a (01-1)-oriented Se<sub>4</sub>O<sub>7</sub>Te surface in P-1 was studied in ML-r2SCAN+rVV10, where its valence band maximum below the vacuum level equals 6.44 eV. Within ML-r2SCAN+rVV10, a (111)-oriented spinel Co<sub>3</sub>S<sub>4</sub> surface is found to have a valence band maximum below the vacuum level of 5.59 eV. a (010)-oriented PbSr<sub>2</sub>SiN<sub>4</sub> surface in Pmn2<sub>1</sub> was studied in ML-r²SCAN, where its valence band maximum below the vacuum level equals 2.77 eV. Within ML-r²SCAN, a (211)-oriented Lu<sub>4</sub>Sb<sub>2</sub>O<sub>9</sub> surface in Pbam is found to have a valence band maximum below the vacuum level of 5.26 eV. Within ML-r²SCAN, a (0001)-oriented Sm<sub>6</sub>WN<sub>6</sub>F<sub>6</sub> surface in R-3 (remark: 4f levels left out) is found to have a valence band maximum below the vacuum level of 4.61 eV. Within ML-r²SCAN, a (001)-oriented RaNaLiO<sub>3</sub> surface in P-1 is found to have a valence band maximum below the vacuum level of 2.82 eV. The (010) surface of Na2Si3O7 in P21/c was studied in ML-r²SCAN, where its valence band maximum below the vacuum level equals 5.90 eV. Within ML-r2SCAN+U, a (100)-oriented AgFe<sub>2</sub>F<sub>7</sub> surface in P2<sub>1</sub>/c is found to have a valence band maximum below the vacuum level of 7.33 eV. Within ML-r2SCAN+rVV10, a (010)-oriented MgBe<sub>2</sub>S<sub>3</sub> surface in Cmc2<sub>1</sub> is found to have a valence band maximum below the vacuum level of 6.79 eV. a (010)-oriented AgBeGaSe<sub>3</sub> surface in C222<sub>1</sub> was studied in ML-r²SCAN, where its valence band maximum below the vacuum level equals 5.89 eV. Within ML-r2SCAN+rVV10, a (11-20)-oriented NaIO<sub>3</sub> surface in R3m is found to have a valence band maximum below the vacuum level of 6.66 eV. Within ML-r²SCAN, the (001) surface of NbO(AsO4) in P21/c is found to have a valence band maximum below the vacuum level of 8.64 eV. Within ML-r²SCAN, a (010)-oriented KCdAs surface in Cmcm is found to have a valence band maximum below the vacuum level of 2.26 eV. a (221)-oriented Cr<sub>2</sub>MoO<sub>8</sub> surface in Cmm2 was studied in ML-r²SCAN, where its valence band maximum below the vacuum level equals 7.33 eV. a (010)-oriented Sr<sub>3</sub>Sb<sub>2</sub>S surface in Pbam was studied in ML-r2SCAN+rVV10, where its valence band maximum below the vacuum level equals 2.24 eV. The (331) surface of ScInN2 in Fd-3m was studied in ML-PBEsol, where its valence band maximum below the vacuum level equals 4.27 eV. Within ML-r²SCAN, a (001)-oriented Ag<sub>2</sub>MgGeSe<sub>4</sub> surface in I-42m is found to have a valence band maximum below the vacuum level of 5.27 eV. Within ML-r2SCAN+rVV10, a (010)-oriented RbDyCdTe<sub>3</sub> surface in Cmcm (remark: 4f levels left out) is found to have a valence band maximum below the vacuum level of 3.21 eV. Within ML-r²SCAN, a (001)-oriented YAu<sub>3</sub>O<sub>6</sub> surface in I4<sub>1</sub>/a is found to have a valence band maximum below the vacuum level of 6.42 eV. Within ML-r²SCAN, a (102)-oriented Bi<sub>3</sub>SnNbO<sub>9</sub> surface in P2<sub>1</sub> is found to have a valence band maximum below the vacuum level of 6.12 eV. a (100)-oriented SrMg(CO<sub>3</sub>)<sub>2</sub> surface in P2<sub>1</sub> was studied in ML-r²SCAN, where its valence band maximum below the vacuum level equals 6.57 eV. a (010)-oriented Zn<sub>3</sub>SeS<sub>2</sub> surface in Imm2 was studied in ML-r2SCAN+rVV10, where its valence band maximum below the vacuum level equals 6.21 eV. Within ML-r2SCAN+rVV10, a (31-1)-oriented Gd<sub>2</sub>Ag<sub>2</sub>SeS<sub>3</sub> surface in Cm is found to have a valence band maximum below the vacuum level of 5.21 eV. a (0001)-oriented ScPaF<sub>8</sub> surface in P-3m1 was studied in ML-r2SCAN+rVV10, where its valence band maximum below the vacuum level equals 10.27 eV. Within ML-r²SCAN, a (100)-oriented ScGaF<sub>6</sub> surface in Fm-3m is found to have a valence band maximum below the vacuum level of 10.23 eV. Within ML-r²SCAN, a (010)-oriented SrFeOSe surface in Cmc2<sub>1</sub> is found to have a valence band maximum below the vacuum level of 3.34 eV. The (010) surface of MnZn2GaTe4 in Pc was studied in ML-r²SCAN, where its valence band maximum below the vacuum level equals 5.20 eV. Within ML-r²SCAN, the (101) surface of Rb2MoO4 in C2/m is found to have a valence band maximum below the vacuum level of 5.73 eV. a (100)-oriented Mg<sub>2</sub>ZnSe<sub>6</sub> surface in P2<sub>1</sub>/c was studied in ML-r2SCAN+rVV10, where its valence band maximum below the vacuum level equals 5.44 eV. The (100) surface of As3O7 in Pnma was studied in ML-r²SCAN, where its valence band maximum below the vacuum level equals 8.28 eV. a (114)-oriented Ca<sub>3</sub>MnTe<sub>4</sub> surface in P-4m2 was studied in ML-r²SCAN, where its valence band maximum below the vacuum level equals 5.16 eV. a (010)-oriented Mg<sub>4</sub>Sb<sub>2</sub>O<sub>9</sub> surface in Pbam was studied in ML-r²SCAN, where its valence band maximum below the vacuum level equals 6.49 eV.